Formula	Space group	System	Functional	Remark	Result
a-FeSnY (atomic ratio Fe:Sn:Y = 39:31:30)	-	-	ML-r2SCAN	a learned potential made the glass; the modulus is about 15% above a fully relaxed glass's	Young's modulus 69 GPa
Ba2(O2)F2	C2/m, no. 12	(001)-oriented surface, from the bulk band edges	ML-r2SCAN	-	ionization potential 4.64 eV
Cu3InTe4	I-42m, no. 121	-	ML-r2SCAN	-	energy of formation -0.21 eV per atom
amorphous Ge12In11S50Se27	-	-	ML-r2SCAN+rVV10	a learned potential made the glass	formation energy -0.20 eV/atom